## Sr2CaWO6 [P21/c]
ML-HSE results
high-frequency dielectric constant ε∞: 3.79

## amorphous Ge14As9Si10S47Se20
an ML model of a learned potential results
mass density: 2.69 g/cm³

## Sr3Cs2Fe2O5Se2 [I4/mmm]
ML-r²SCAN results
modulus of elasticity in shear: 30.1 GPa

## Y2IrZn3 [R-3m]
ML-r²SCAN results
plasma frequency: 4.52 eV

## 1L PbI2/AuIn2(111)
ML-r2SCAN+rVV10 with HSE06 band edges results
remark: this method failed a lab check
n-SBH: -0.10 eV

## In6AsP5 [P3m1], (11-20) surface, from the bulk band edges
ML-r2SCAN+rVV10 results
VBM depth below vacuum: 5.27 eV

## Sm2VO5 [Pnma]
ML-r2SCAN+U results
modulus of elasticity in shear: 63 GPa

## Bi(0001) coating on Zr-terminated orthorhombic perovskite-structured SrZrO3(101)
ML-r2SCAN+rVV10 with HSE06 band edges results
n-SBH: 2.61 eV

## C10H7NSe [P-1]
ML-r2SCAN+rVV10 results
valence-band hole effective mass: 5.1 mₑ

## RbTi3TaSi6As2 [Amm2]
ML-r²SCAN results
formation energy per atom: -0.54 eV/atom

## Sb2S5 (antimony(V) sulfide) [C2/c]
ML-r2SCAN+rVV10 results
modulus of elasticity in shear: 10.9 GPa

## amorphous Al-Ta-La-O (cation ratio Al:Ta:La = 65:23:12)
ML-r2SCAN+rVV10 results
remark: a learned potential made the glass
formation energy per atom: -3.25 eV/atom